All values below are estimates from a machine-learned model of what the named method would give, not calculations or measurements. Some random noise has been added.

The segregation energy (energy change on moving the dopant from inside the semiconductor to its most stable interface site) obtained with surrogate DFT-r2SCAN for substitutional Sn on the Si site located at the silicon(110)/platinum ditelluride boundary (remark: an idealized interface) is -0.64 eV.
Note on Cu on Ge's site next to interstitial Cr in rutile GeO2 (P42/mnm): complex binding energy (positive if bound) for neutral defects with surrogate DFT-HSE06 is about 5.4 eV.
In surrogate DFT-r2SCAN, the solute segregation energy (energy with the dopant at its preferred interface site less that with it in the semiconductor) associated with interstitial Zn at the junction of TaRh₃ and silicon(001) (remark: an idealized interface) is -1.89 eV.
Entry for the CuAu(101)-on-dinickel silicide (210) interface carrying 12.9 atoms/nm² of H (remark: this method has passed no lab check, and failed one on pairs that react): surrogate r2SCAN+rVV10 relaxed adhesion energy (work per area to split the interface, minimized over which surface keeps the impurity) = 1.4 J m-2.
The work of separation after relaxation that surrogate DFT-r2SCAN assigns to zinc(0001) on niobium monoboride (111) with S impurities at 7.3e14 cm⁻² trapped beneath the film (remark: not checked against measurements) is 0.4 J m-2.
For reference, the surrogate r2SCAN+rVV10 work of separation (relaxed separated slabs minus the joined interface, per unit area, with the impurity on its preferred side) for molybdenum(110) on C-terminated ditungsten carbide (110) with 10.0 P atoms per square nanometre between them (remark: this method has passed no lab check, and failed one on pairs that react) is 1.8 J m-2.
[surrogate DFT-HSE06] The E_bind for neutral defects (isolated defects minus complex) for interstitial Ru adjacent to Au on a lattice site in diamond-cubic germanium is 1.5 eV.
The entry for an interstitial Cl atom bound to a dopant-vacancy complex of composition S3V in α-Ge records the surrogate DFT-HSE06 interstitial trapping energy (energy before capture minus energy after, neutral charge states throughout) as 3.14 eV.
